formula, space group, case, functional, lattice thermal diffusivity [mm²/s]
monoclinic gadolinium tantalum oxide GdTaO₄, P2/c, T = 300 K, ML-r2SCAN, 2.94
tetragonal SnGe₂Si, I-42d, T = 300 K, ML-r2SCAN, 20.9
SnGe3S4, R3m, at 300 K, ML-r²SCAN+rVV10, 1.60
NbWONI4, P1, at 300 K, ML-r2SCAN, 4.3
monoclinic FrLa(SeO₄)₂, C2/m, T = 300 K, ML-r2SCAN, 0.48
Sr3Sb2P, P-62m, at 300 K, ML-r²SCAN+rVV10, 2.23
monoclinic calcium lanthanum vanadium nitride Ca₂LaVN₄, Cc, T = 300 K, ML-r2SCAN, 1.93
monoclinic NaCa₂Y₂AsS₄, C2/m, T = 300 K, ML-r2SCAN, 3.07
monoclinic Sm₃ONSe₂, C2/m, T = 300 K, ML-r2SCAN, 2.24
triclinic Na₇Sc₂WI₃O₈, P1, T = 300 K, ML-r2SCAN, 0.72
half-Heusler TmNiBi, -, T = 300 K, ML-r2SCAN, 6.3
orthorhombic YTa₂Sb₃Pt₇Se₄, Imm2, T = 300 K, ML-r²SCAN+rVV10, 1.72
triclinic strontium zinc iridium oxide Sr₂ZnIrO₆, P-1, T = 300 K, ML-r2SCAN, 0.72
trigonal calcium zinc palladium oxide Ca₃ZnPd₅O₁₄, P321, T = 300 K, ML-r2SCAN, 1.87
InPO3, R3m, at 300 K, ML-r2SCAN, 1.81
Sr4FeO6, R-3c, at 300 K, ML-r2SCAN, 1.39